formula  theory  remark  result
β-Al0.75In0.25GaO3/β-Al1.5In0.5O3 on β-Ga2O3(−201)  an ML model of a dielectric-dependent hybrid + SOC  this method failed a lab check  valence band offset E$_v$(β-Al$_{0.75}$In$_{0.25}$GaO$_3$) − E$_v$(β-Al$_{1.5}$In$_{0.5}$O$_3$) 0.09 eV
interface of β-AlGaO$_3$ with β-Al$_x$In$_{1-x}$GaO$_3$ (x = 0.75), strained to β-Al$_{0.5}$Ga$_{1.5}$O$_3$ ($\bar{2}$01)  an ML model of a dielectric-dependent hybrid + SOC  this method failed a lab check  valence band offset E$_v$(β-AlGaO$_3$) − E$_v$(β-Al$_{0.75}$In$_{0.25}$GaO$_3$) -0.28 eV
interface of LaGaO$_3$ with AgSbO$_3$, strained to SrTiO$_3$ (001)  an ML model of a dielectric-dependent hybrid + SOC  this method failed a lab check  valence band offset E$_v$(LaGaO$_3$) − E$_v$(AgSbO$_3$) -0.77 eV
interface of KTa$_x$Nb$_{1-x}$O$_3$ (x = 0.75) with PbTiO$_3$, strained to K$_{0.5}$Na$_{0.5}$NbO$_3$ (001)  an ML model of a dielectric-dependent hybrid + SOC  this method failed a lab check  valence band offset E$_v$(KTa$_{0.75}$Nb$_{0.25}$O$_3$) − E$_v$(PbTiO$_3$) -1.23 eV
BiAl0.5Sc0.5O3/Ba0.5Ca0.5Hf0.25Ti0.75O3 heterojunction, strained to SrSn0.75Ti0.25O3 (001)  an ML model of a dielectric-dependent hybrid + SOC  this method failed a lab check  valence band offset E$_v$(BiAl$_{0.5}$Sc$_{0.5}$O$_3$) − E$_v$(Ba$_{0.5}$Ca$_{0.5}$Hf$_{0.25}$Ti$_{0.75}$O$_3$) 0.68 eV
interface of BaTiO$_3$ with Ba$_x$Pb$_{1-x}$SnO$_3$ (x = 0.5), strained to PbZr$_{0.5}$Hf$_{0.5}$O$_3$ (001)  an ML model of a dielectric-dependent hybrid + SOC  this method failed a lab check  valence band offset E$_v$(BaTiO$_3$) − E$_v$(Ba$_{0.5}$Pb$_{0.5}$SnO$_3$) 0.46 eV
interface of LaAl$_x$Sc$_{1-x}$O$_3$ (x = 0.75) with PbSnO$_3$, strained to NaTaO$_3$ (001)  an ML model of a dielectric-dependent hybrid + SOC  this method failed a lab check  valence band offset E$_v$(LaAl$_{0.75}$Sc$_{0.25}$O$_3$) − E$_v$(PbSnO$_3$) -0.64 eV
interface of β-(Al$_x$Ga$_{1-x}$)$_2$O$_3$ (x = 0.125) with β-Ga$_2$O$_3$, strained to β-Al$_{1.25}$In$_{0.25}$Ga$_{0.5}$O$_3$ (010)  an ML model of a dielectric-dependent hybrid + SOC  this method failed a lab check  valence band offset E$_v$(β-Al$_{0.25}$Ga$_{1.75}$O$_3$) − E$_v$(β-Ga$_2$O$_3$) 0.03 eV
PbZr0.5Ti0.5O3/SrHf0.75Sn0.25O3 on Sr0.5Pb0.5Hf0.5Sn0.5O3(001)  an ML model of a dielectric-dependent hybrid + SOC  this method failed a lab check  valence band offset E$_v$(PbZr$_{0.5}$Ti$_{0.5}$O$_3$) − E$_v$(SrHf$_{0.75}$Sn$_{0.25}$O$_3$) 1.41 eV
interface of KTaO$_3$ with SrZr$_x$Hf$_{1-x}$O$_3$ (x = 0.5), strained to La$_{0.5}$Y$_{0.5}$ScO$_3$ (001)  an ML model of a dielectric-dependent hybrid + SOC  this method failed a lab check  valence band offset E$_v$(KTaO$_3$) − E$_v$(SrZr$_{0.5}$Hf$_{0.5}$O$_3$) 0.33 eV
interface of β-Al$_{0.25}$In$_{0.25}$Ga$_{1.5}$O$_3$ with β-AlGaO$_3$, strained to β-Al$_{1.25}$In$_{0.5}$Ga$_{0.25}$O$_3$ (001)  an ML model of a dielectric-dependent hybrid + SOC  this method failed a lab check  valence band offset E$_v$(β-Al$_{0.25}$In$_{0.25}$Ga$_{1.5}$O$_3$) − E$_v$(β-AlGaO$_3$) 0.10 eV
interface of SrHfO$_3$ with Ba$_x$Ca$_{1-x}$ZrO$_3$ (x = 0.5), strained to KTaO$_3$ (001)  an ML model of a dielectric-dependent hybrid + SOC  this method failed a lab check  valence band offset E$_v$(SrHfO$_3$) − E$_v$(Ba$_{0.5}$Ca$_{0.5}$ZrO$_3$) -0.02 eV
interface of PbZr$_x$Ti$_{1-x}$O$_3$ (x = 0.25) with KSbS$_3$, strained to KTaO$_3$ (001)  an ML model of a dielectric-dependent hybrid + SOC  this method failed a lab check  valence band offset E$_v$(PbZr$_{0.25}$Ti$_{0.75}$O$_3$) − E$_v$(KSbS$_3$) 1.01 eV
interface of LaAl$_x$Sc$_{1-x}$O$_3$ (x = 0.75) with LaLuO$_3$, strained to Na$_{0.5}$Ag$_{0.5}$NbO$_3$ (001)  an ML model of a dielectric-dependent hybrid + SOC  this method failed a lab check  valence band offset E$_v$(LaAl$_{0.75}$Sc$_{0.25}$O$_3$) − E$_v$(LaLuO$_3$) -0.42 eV
interface of β-Ga$_2$O$_3$ with β-(Al$_x$Ga$_{1-x}$)$_2$O$_3$ (x = 0.125), strained to β-Al$_{0.25}$In$_{0.25}$Ga$_{1.5}$O$_3$ (010)  an ML model of a dielectric-dependent hybrid + SOC  this method failed a lab check  valence band offset E$_v$(β-Ga$_2$O$_3$) − E$_v$(β-Al$_{0.25}$Ga$_{1.75}$O$_3$) -0.03 eV
interface of SrSn$_x$Ti$_{1-x}$O$_3$ (x = 0.75) with KTaO$_3$, strained to CaZrO$_3$ (001)  an ML model of a dielectric-dependent hybrid + SOC  this method failed a lab check  valence band offset E$_v$(SrSn$_{0.75}$Ti$_{0.25}$O$_3$) − E$_v$(KTaO$_3$) -0.26 eV
interface of CaSn$_x$Ti$_{1-x}$O$_3$ (x = 0.25) with PbSnO$_3$, strained to PbSnO$_3$ (001)  an ML model of a dielectric-dependent hybrid + SOC  this method failed a lab check  valence band offset E$_v$(CaSn$_{0.25}$Ti$_{0.75}$O$_3$) − E$_v$(PbSnO$_3$) -0.69 eV
BiAl0.25Sc0.75O3/AgTaO3 on NdGaO3(001)  an ML model of a dielectric-dependent hybrid + SOC  this method failed a lab check  valence band offset E$_v$(BiAl$_{0.25}$Sc$_{0.75}$O$_3$) − E$_v$(AgTaO$_3$) 0.26 eV
KTaO3/PbZr0.75Sn0.25O3 on SrZr0.25Hf0.75O3(001)  an ML model of a dielectric-dependent hybrid + SOC  this method failed a lab check  valence band offset E$_v$(KTaO$_3$) − E$_v$(PbZr$_{0.75}$Sn$_{0.25}$O$_3$) -0.62 eV
β-Al0.25In0.5Ga1.25O3/β-Al1.25Ga0.75O3 on β-Al0.5Ga1.5O3(010)  an ML model of a dielectric-dependent hybrid + SOC  this method failed a lab check  valence band offset E$_v$(β-Al$_{0.25}$In$_{0.5}$Ga$_{1.25}$O$_3$) − E$_v$(β-Al$_{1.25}$Ga$_{0.75}$O$_3$) 0.26 eV
interface of PbHfO$_3$ with LaAl$_x$In$_{1-x}$O$_3$ (x = 0.75), strained to Ba$_{0.5}$Pb$_{0.5}$Zr$_{0.5}$Sn$_{0.5}$O$_3$ (001)  an ML model of a dielectric-dependent hybrid + SOC  this method failed a lab check  valence band offset E$_v$(PbHfO$_3$) − E$_v$(LaAl$_{0.75}$In$_{0.25}$O$_3$) 0.73 eV
interface of Ba$_x$Sr$_{1-x}$HfO$_3$ (x = 0.5) with KTa$_x$Nb$_{1-x}$O$_3$ (x = 0.75), strained to Y$_{0.5}$Bi$_{0.5}$Sc$_{0.25}$Lu$_{0.75}$O$_3$ (001)  an ML model of a dielectric-dependent hybrid + SOC  this method failed a lab check  valence band offset E$_v$(Ba$_{0.5}$Sr$_{0.5}$HfO$_3$) − E$_v$(KTa$_{0.75}$Nb$_{0.25}$O$_3$) -0.41 eV
interface of BiGaO$_3$ with LaGaO$_3$, strained to SrTiO$_3$ (001)  an ML model of a dielectric-dependent hybrid + SOC  this method failed a lab check  valence band offset E$_v$(BiGaO$_3$) − E$_v$(LaGaO$_3$) 1.07 eV
interface of PbTiO$_3$ with La$_x$Y$_{1-x}$ScO$_3$ (x = 0.5), strained to SrTiO$_3$ (001)  an ML model of a dielectric-dependent hybrid + SOC  this method failed a lab check  valence band offset E$_v$(PbTiO$_3$) − E$_v$(La$_{0.5}$Y$_{0.5}$ScO$_3$) 1.10 eV